# Learned estimates of DFT results (not calculations)

At the ML-r²SCAN level, a (100) slab of ScMoN₂ (Pmm2, no. 25) shows a vacuum work function of 3.1 eV.